Surrogate-model predictions

formula	space group	case	functional	result
o-HfO2	Pca21	Te_O-Ti_Hf complex	ML-HSE06	binding energy (positive if they attract) (Te_O(-2) + Ti_Hf(-2) → Te_O–Ti_Hf(-4)) 0.35 eV
4H-SiC	-	complex of a P_C substitution and interstitial chromium	ML-estimated HSE06	binding energy (positive if they attract) (between neutral defects) 0.86 eV